These calculated values have been blurred a little, so none is exact.

Turning to a bilayer with GaSe on top of antimonene, the approximate r2SCAN+rVV10 with HSE06 band edges conduction band discontinuity ΔE_c (positive if higher in the top layer) amounts to about -0.3 eV.
The approximate DFT-HSE06 result for the metastable (+1/+2) level's depth below the conduction band minimum of the carbon–silicon complex (C_O–Si_Zr) in m-ZrO2 is 1.9 eV.
Checked the approximate dielectric-dependent hybrid with spin–orbit coupling valence band discontinuity ΔE_v (positive if higher in the first layer) for Y0.5Bi0.5GaO3/YGaO3 on YGaO3(001) and got about 1.32 eV.
[approximate DFT-HSE06] The metastable (+1/+2) level's depth below the conduction band minimum for the nitrogen–silicon complex (N_O–Si_In) in cubic In2O3 (remark: the host may rearrange around N_O–Si_In(+2)) is about 0.6 eV.
The migration energy (E_m) for three-dimensional transport for Na_i migration in Si (1+ charge state), according to approximate DFT-r2SCAN, is 1.3 eV.
The binding energy of the complex (neutral pair from neutral constituents, positive = bound) for the carbon–fluorine complex (C_S–F_S) in 2H-MoS2, according to approximate DFT-HSE06, is 0.5 eV.
Using approximate DFT-HSE06, we find that the binding energy of the complex (neutral pair from neutral constituents, positive = bound) for a vacancy of Al next to a vacancy of O in θ-Al2O3 (C2/m) is about 7.44 eV.
The approximate r2SCAN (Ansatz, unrelaxed) ΔΦ_Bn for the Si0.5Ge0.5/amorphous Ti0.50(Si,Ge)0.50 interface (sample 11) with Al in place of Si at site 2 of layer 2 (neighboring atoms: 3 Ge and 1 Si) is about 0.67 eV.
Approximate DFT-HSE06 solute segregation energy ΔE_seg referenced to a bulk-like site in Ge for Pb in place of Ge or Si at the interface of Ge on Si(001) (1.69×10¹⁴ per cm²): 0.02 eV.
Note that the approximate DFT-r2SCAN E_m (3D, upper bound) for Cl migration by the interstitial mechanism in HfSiO4 (I41/amd, zircon-type, charge -1) (remark: In r2SCAN a form with the displaced host atom further from the guest, or the host further rearranged, lies up to 0.6 eV below the lowest compact form) is 0.18 eV.
In this work, the conduction band discontinuity ΔE_c (positive if higher in the film) for a film of Fd-3m ZnGa2O4(110) on Ia-3 Mg3P2(110) at the approximate r2SCAN+rVV10 with HSE06 band edges level is about 0.1 eV.
In the approximate DFT-HSE06 description of P replacing As at the interface between Al0.25Ga0.75As and the GaAs(001) substrate (1.56×10¹⁴/cm²), the energy to transfer the dopant from the Al0.25Ga0.75As interior to the interface is -0.1 eV.
The approximate DFT-r2SCAN value of the migration energy (E_m) for three-dimensional transport for Cl_i migration in MgO (1+ charge state) is about 2.6 eV.
